Within ML-r2SCAN+rVV10, Sr(111) deposited on BaWO₄(101) (remark: this method failed a lab check) is found to have a work of separation of 0.63 J/m².
Within ML-r2SCAN+rVV10, Pb(001) on CaF2(110) (fluorite structure) (remark: this method failed a lab check) is found to have a work of separation of 0.30 J/m².
Within ML-r2SCAN+rVV10, Sb(0001) deposited on TiB(101) (remark: this method failed a lab check) is found to have a work of separation of 1.59 J/m².
Within ML-r2SCAN+rVV10, Sc(0001) on LiCl(001) (rock salt structure) (remark: this method failed a lab check) is found to have a work of separation of 0.47 J/m².